Machine-learning estimates, not calculations

1. orthorhombic Sb2Se3(100)/rhombohedral NaHoS2(10-14) stack: ML-r2SCAN+rVV10 W_sep 0.28 J/m^2
2. hexagonal WN(0001)/orthorhombic Co2Si(001) stack: ML-r2SCAN+rVV10 W_sep 6.39 J/m^2
3. cubic Ba3SnO(111)/hexagonal Ti2AlN(0001) stack: ML-r2SCAN+rVV10 W_sep 2.33 J/m^2
4. P6/mmm FeSn(10-10) on Fm-3m NdTe(100): ML-r2SCAN+rVV10 W_sep 1.54 J/m^2
5. hexagonal SrAg5(10-10)/orthorhombic WTe2(001) stack: ML-r2SCAN+rVV10 W_sep 1.04 J/m^2
6. cubic TbHg(110)/cubic FeSi(100) stack: ML-r2SCAN+rVV10 (remark: this method failed a lab check: work of separation) W_sep 2.98 J/m^2
7. hexagonal YGa2(10-11)/tetragonal Sn(110) stack: ML-r2SCAN+rVV10 W_sep 1.48 J/m^2
8. Al(001)/Sr-terminated orthorhombic perovskite-structured SrZrO3(010) interface: ML-r2SCAN+rVV10 (remark: this method failed a lab check: a work of adhesion's change between two substrates) W_sep 1.06 J/m^2
9. hexagonal Ti5Si3(0001)/hexagonal YGa2(11-20) stack: ML-r2SCAN+rVV10 W_sep 2.99 J/m^2
10. hexagonal CrSb(10-10)/trigonal SrMg2As2(10-11) stack: ML-r2SCAN+rVV10 (remark: this method failed a lab check: work of separation) W_sep 0.44 J/m^2
11. cubic RuAl(110)/cubic Ag(111) stack: ML-r2SCAN+rVV10 W_sep 2.71 J/m^2
12. Pm-3m HoTl(110) on P4/mmm BaNb4O6(100): ML-r2SCAN+rVV10 W_sep 2.56 J/m^2
13. hexagonal AlN(11-20)/trigonal Cs2PtC2(10-10) stack: ML-r2SCAN+rVV10 W_sep 0.66 J/m^2
14. P21/c MoO2(010) on Fm-3m SrTe(100): ML-r2SCAN+rVV10 (remark: this method failed a lab check: work of separation) W_sep 0.67 J/m^2
15. Im-3m W(110) on I4/mmm Dy2O2Te(103): ML-r2SCAN+rVV10 (remark: this method failed a lab check: work of separation) W_sep 1.86 J/m^2
16. P42/mnm CoGa3(111) on Pm-3m RuAl(100): ML-r2SCAN+rVV10 W_sep 4.85 J/m^2
17. cubic Ge(111)/tetragonal CaGeN2(101) stack: ML-r2SCAN+rVV10 W_sep 1.64 J/m^2
18. rhombohedral PdCoO2(0001)/hexagonal Y5Ge3(0001) stack: ML-r2SCAN+rVV10 W_sep 5.05 J/m^2
19. tetragonal Cu2CdSiTe4(110)/orthorhombic BaZnOS(110) stack: ML-r2SCAN+rVV10 W_sep 0.73 J/m^2
20. Pm-3m ZrIr3(100) on P4/nmm TmOI(001): ML-r2SCAN+rVV10 (remark: this method failed a lab check: work of separation) W_sep 1.17 J/m^2
21. tetragonal TiAlN2(001) [rock salt (100)]/cubic Ag(110) stack: ML-r2SCAN+rVV10 W_sep 1.82 J/m^2
22. tetragonal Co2B(211)/cubic Si(110) stack: ML-r2SCAN+rVV10 (remark: this method failed a lab check: work of separation) W_sep 3.72 J/m^2
23. tetragonal FePt(100)/rhombohedral Ge4As2Te7(0001) stack: ML-r2SCAN+rVV10 (remark: this method failed a lab check: work of separation) W_sep 1.74 J/m^2
24. hexagonal Sm(0001)/trigonal ThCu2P2(0001) stack: ML-r2SCAN+rVV10 (remark: this method failed a lab check: work of separation) W_sep 2.46 J/m^2